Neural-network predictions for possibly hypothetical materials.

ML-hybrid DFT (HSE06) run on monoclinic WTl₃MnCsBr₁₂ (P2/m) finished: estimated energy gap = 0.53 eV
ML-DFT (r2SCAN) run on monoclinic Ba₁₈NiHf₈O₃₆ (barium nickel hafnium oxide) (C2/m) finished: electronic dielectric constant = 4.34
ML-DFT (r2SCAN) run on Au alloyed with Tc (T = 450 K) finished: ΔG_seg at grain boundaries = -0.11 eV
ML-DFT (r2SCAN) run on ScGa₂/AlGaSb₂(001) interface finished: energy per unit interface area = 0.57 J/m²